Estimated by a model fitted to DFT

When the Te_N-V_N pair in sinoite (Si2N2O) is calculated with ML-HSE06, the energy released by the reaction Te_N(0) + v_N(-1) → Te_N–v_N(-1) is 2.31 eV.
We ran ML-predicted HSE06 on Fe on the Al site beside Cl at an O site in alpha-Al2O3 and found that its complex binding energy, Cl_O(+1) + Fe_Al(-1) → Cl_O–Fe_Al(0) is 1.04 eV.